# Neural-network predictions for possibly hypothetical materials

When melt-quenched amorphous S-Se (42 at.% Se, balance S) is calculated with ML-r²SCAN+rVV10 (remark: a learned potential made the glass), the ρ is 2.97 g/cm³. When melt-quenched amorphous Y-Ga-O (cation ratio Y:Ga = 55:45) is calculated with ML-r²SCAN+rVV10 (remark: a learned potential made the glass), the ρ is 5.17 g/cm³.